Learned estimates of DFT results for real and hypothetical materials (not simulated directly).

We ran ML-r2SCAN on amorphous Co42Ta32Ti26 oxide (remark: a learned potential made the glass) and found that its DC dielectric constant is 19.1. When a-In0.54Si0.32W0.14Ox is calculated with ML-r2SCAN (remark: a learned potential made the glass), the DC dielectric constant is 11.0. When amorphous Sn61In27Cu12 oxide is calculated with ML-r2SCAN (remark: a learned potential made the glass), the DC dielectric constant is 15.2. When amorphous P42Hf35Al23 oxide is calculated with ML-r2SCAN (remark: a learned potential made the glass), the DC dielectric constant is 7.9.